Surrogate-model predictions

1. I41/amd Mo2N(101) on P4/mmm FePt(101): ML-predicted r²SCAN+rVV10 interfacial work of separation 4.22 J m-2
2. P6/mmm ScB2(0001) on P6422 TaSi2(0001): ML-predicted r²SCAN+rVV10 interfacial work of separation 4.97 J m-2
3. P-421m BaSe3(001) on R-3 BaSnF6(10-10): ML-predicted r²SCAN+rVV10 interfacial work of separation 0.48 J m-2
4. P63/mmc Zn(0001) on Amm2 BaTiO3(010): ML-predicted r²SCAN+rVV10 (remark: this method failed a lab check: work of separation) interfacial work of separation 0.68 J m-2
5. film of ZrIr3(100) on TiAl3(112): ML-predicted r²SCAN+rVV10 interfacial work of separation 5.19 J m-2
6. film of CsF(100) on CdZnTe2(001) [zincblende (100)]: ML-predicted r²SCAN+rVV10 interfacial work of separation 0.32 J m-2
7. film of LaSn3(111) on Al(100): ML-predicted r²SCAN+rVV10 interfacial work of separation 1.41 J m-2
8. Fm-3m YP(100) on Pmmn Cu3Sn(001): ML-predicted r²SCAN+rVV10 interfacial work of separation 0.98 J m-2
9. film of Ti6Ge5(010) on NdCd(110): ML-predicted r²SCAN+rVV10 interfacial work of separation 2.31 J m-2
10. film of Cs(100) on Ir(100): ML-predicted r²SCAN+rVV10 interfacial work of separation 1.71 J m-2
11. film of Te(10-10) on BaSi2O5(100): ML-predicted r²SCAN+rVV10 interfacial work of separation 0.29 J m-2
12. Ga(010)/Mo-ended rhombohedral MoB2-structured MoB2(0001): ML-predicted r²SCAN+rVV10 (remark: this method has passed no lab check, and failed one on pairs that react) interfacial work of separation 3.82 J m-2
13. film of Co2FeAl(110) on Y2Ti2O7(110): ML-predicted r²SCAN+rVV10 (remark: this method failed a lab check: work of separation) interfacial work of separation 1.06 J m-2
14. film of ZrNi3(0001) on LaH2(111): ML-predicted r²SCAN+rVV10 interfacial work of separation 2.24 J m-2
15. Rh(001) on IrO2(101) (rutile structure): ML-predicted r²SCAN+rVV10 (remark: this method has passed no lab check, and failed one on pairs that react) interfacial work of separation 3.36 J m-2
16. film of Au(110) on NaBr(100): ML-predicted r²SCAN+rVV10 (remark: this method failed a lab check: work of separation) interfacial work of separation 0.51 J m-2